Surrogate-model predictions

Task: estimate the ML-estimated HSE06 result for Fe migration by the interstitial mechanism in ZnTe (F-43m) (zinc-blende, charge +1).
Answer: migration barrier 0.41 eV

Task: estimate the surrogate HSE06 result for substitutional Zn on the Ge site adjacent to substitutional Hf on the Ge site in argutite (GeO2).
Answer: binding energy for neutral pair from neutral constituents (energy released on pairing) 0.29 eV

Task: estimate the ML-predicted HSE06 result for Na at an interstitial site adjacent to Co at an interstitial site in Si (remark: shallow levels aren't counted).
Answer: transition level ε(+2/+1) measured down from the CBM 0.43 eV

Task: estimate the surrogate HSE06 result for substitutional Se on the O site adjacent to substitutional Cu on the Be site in wurtzite BeO.
Answer: binding energy for Cu_Be⁰ + Se_O⁺¹ -> (Cu_Be–Se_O)⁺¹ (energy released on pairing) 1.34 eV

Q: What does ML-predicted HSE06 give for substitutional Li on the Ti site adjacent to substitutional C on the O site in rutile TiO2?
A: The binding energy for C_O⁰ + Li_Ti⁻³ -> (C_O–Li_Ti)⁻³ (energy released on pairing) is 0.08 eV.

Task: estimate the ML-HSE06 result for substitutional Ga on the Zr site adjacent to substitutional Fe on the Zr site in monoclinic ZrO2.
Answer: binding energy for Fe_Zr⁻² + Ga_Zr⁻¹ -> (Fe_Zr–Ga_Zr)⁻³ (energy released on pairing) -0.16 eV

Q: What does ML-HSE06 give for Ga on B's site next to Mn on B's site in h-BN (P63/mmc) (remark: shallow levels aren't counted)?
A: The transition level ε(0/−1) measured from the VBM is 3.24 eV.

Task: estimate the surrogate HSE06 result for a substitutional I impurity adjacent to a substitutional Ge impurity in cubic diamond (C).
Answer: binding energy for Ge_C⁰ + I_C⁻¹ -> (Ge_C–I_C)⁻¹ (energy released on pairing) -0.34 eV